InCd₂N (space group No. 194), (0001) slab | ML-RPBE | adsorption energy of N by RPBE 2.00 eV
Al₁₅Zn₈CuO₃₂ (space group No. 166), (101̄16) slab | ML-r2SCAN meta-GGA | adsorption energy of OH by r2SCAN 0.21 eV
MoPtAg₂Te₆ (space group No. 143), (011̄2) slab | ML-RPBE | adsorption energy of O by RPBE 1.12 eV
Bi₄S₃Se₃ (space group No. 160), (112̄0) slab | an ML model of the study of adsorption in HSE06 (starting from r²SCAN's structures) | adsorption energy of O by HSE06 1.48 eV
Re₃Ta₄Se (space group No. 221), (210) slab | an ML model of the study of adsorption in HSE06+D4 (starting from r²SCAN's structures) | adsorption energy of NH3 by HSE06+D4 -1.42 eV
Au₈Pd₄Zn₁₂Ca₉ (space group No. 65), (110) slab | ML-r2SCAN meta-GGA | adsorption energy of CO by r2SCAN -0.94 eV
In₃HfAg₂ (space group No. 65), (010) slab | ML-RPBE | adsorption energy of H by RPBE 0.20 eV
La3InSn3 (space group C2/m), (100) surface | ML-RPBE | adsorption energy of H by RPBE -0.14 eV
In3GaAs4 (space group P21212), (010) surface | ML-RPBE | adsorption energy of H by RPBE 0.44 eV
α-Pt₂Si, (100) slab | ML-RPBE | adsorption energy of CH3 by RPBE 0.55 eV
Fe3Pt (space group Immm), (010) surface | ML-RPBE | adsorption energy of S by RPBE -1.88 eV
Ti₂MnO₆ (space group No. 58), (310) slab | ML-r2SCAN meta-GGA | adsorption energy of OOH by r2SCAN 3.78 eV
NbHfS (space group No. 62), (121) slab | ML-r2SCAN meta-GGA | adsorption energy of H by r2SCAN -1.16 eV
BiRhSr (space group No. 62), (210) slab | an ML model of the study of adsorption in HSE06 (starting from r²SCAN's structures) | adsorption energy of H by HSE06 -0.57 eV
TiAg₆Si₂ (space group No. 8), (131) slab | ML-RPBE | adsorption energy of N by RPBE -0.67 eV
Ca₅N₃ (space group No. 15), (111) slab | ML-r2SCAN meta-GGA | adsorption energy of F by r2SCAN -3.25 eV
Al₄Cu₄Y₃ (space group No. 71), (121) slab | ML-RPBE | adsorption energy of H by RPBE -0.56 eV
GaRhCa₂ (space group No. 160), (112̄6) slab | ML-RPBE | adsorption energy of CO by RPBE -1.39 eV
W₂Sr₃Ra₃O₁₂ (space group No. 5), (011) slab | an ML model of the study of adsorption in HSE06+D4 (starting from r²SCAN's structures) | adsorption energy of H by HSE06+D4 -0.29 eV
Zr4Al3Mo18S26 (space group P-4m2), (001) surface | ML-RPBE | adsorption energy of O by RPBE 0.06 eV
Ga₂Pd₄Ca₃ (space group No. 12), (010) slab | ML-RPBE | adsorption energy of O by RPBE -1.11 eV
GaZnScO₄ (space group No. 160), (112̄0) slab | an ML model of the study of adsorption in HSE06 (starting from r²SCAN's structures) | adsorption energy of F by HSE06 1.21 eV
Rh₂Pd₃Bi₅ (space group No. 187), (0001) slab | ML-RPBE | adsorption energy of O by RPBE 1.43 eV
Ru₁₂Zr₄C₃ (space group No. 123), (001) slab | ML-r2SCAN meta-GGA | adsorption energy of H by r2SCAN -0.89 eV